Properties predicted by machine learning for real and hypothetical materials (not simulated directly):

ML-r2SCAN with HSE06's shift run on amorphous As16Sn16S68 (remark: a learned potential made the glass; this method failed a lab check) finished: predicted optical band gap (Tauc) = 1.72 eV
ML-r2SCAN with HSE06's shift run on amorphous 75GeO2-25Al2O3 (mol%) (remark: a learned potential made the glass; this method failed a lab check) finished: predicted optical band gap (Tauc) = 4.49 eV
ML-r2SCAN with HSE06's shift run on amorphous As28Ge8Te49S15 (remark: a learned potential made the glass; this method failed a lab check) finished: predicted optical band gap (Tauc) = 0.81 eV
ML-r2SCAN with HSE06's shift run on amorphous 77.6TiO2-9.3Bi2O3-13.1WO3 (mol%) (remark: a learned potential made the glass; this method failed a lab check) finished: predicted optical band gap (Tauc) = 3.79 eV
ML-r2SCAN with HSE06's shift run on melt-quenched amorphous Al0.61La0.24Hf0.15OxNy (N/(N+O) = 0.23) (remark: a learned potential made the glass; this method failed a lab check) finished: predicted optical band gap (Tauc) = 4.39 eV
ML-r2SCAN with HSE06's shift run on amorphous As9Si82Se9 (remark: a learned potential made the glass; this method failed a lab check) finished: predicted optical band gap (Tauc) = 1.34 eV
ML-r2SCAN with HSE06's shift run on amorphous Ge41S37Te22 (remark: a learned potential made the glass; this method failed a lab check) finished: predicted optical band gap (Tauc) = 0.89 eV
ML-r2SCAN with HSE06's shift run on amorphous Ge42Sn28Se30 (remark: a learned potential made the glass; this method failed a lab check) finished: predicted optical band gap (Tauc) = 0.33 eV
ML-r2SCAN with HSE06's shift run on amorphous Hf0.59Si0.23Y0.18O1.366N0.363 (remark: a learned potential made the glass; this method failed a lab check) finished: predicted optical band gap (Tauc) = 4.20 eV
ML-r2SCAN with HSE06's shift run on amorphous S31P9Sb8Al52 (remark: a learned potential made the glass; this method failed a lab check) finished: predicted optical band gap (Tauc) = 1.79 eV
ML-r2SCAN with HSE06's shift run on amorphous 52.5Al2O3-16.9Nb2O5-30.5ZrO2 (mol%) (remark: a learned potential made the glass; this method failed a lab check) finished: predicted optical band gap (Tauc) = 4.48 eV
ML-r2SCAN with HSE06's shift run on amorphous Al0.45B0.25Zr0.2Mg0.1O1.371N0.119 (remark: a learned potential made the glass; this method failed a lab check) finished: predicted optical band gap (Tauc) = 4.95 eV
ML-r2SCAN with HSE06's shift run on amorphous 72.4B2O3-27.6MgO (mol%) (remark: a learned potential made the glass; this method failed a lab check) finished: predicted optical band gap (Tauc) = 7.42 eV
ML-r2SCAN with HSE06's shift run on amorphous Mg47Si46B7 oxynitride with 43% N (remark: a learned potential made the glass; this method failed a lab check) finished: predicted optical band gap (Tauc) = 4.81 eV
ML-r2SCAN with HSE06's shift run on amorphous 81TiO2-15.5Al2O3-3.6Ta2O5 (mol%) (remark: a learned potential made the glass; this method failed a lab check) finished: predicted optical band gap (Tauc) = 4.11 eV
ML-r2SCAN with HSE06's shift run on amorphous 78.1ZrO2-15SiO2-7Al2O3 (mol%) (remark: a learned potential made the glass; this method failed a lab check) finished: predicted optical band gap (Tauc) = 5.27 eV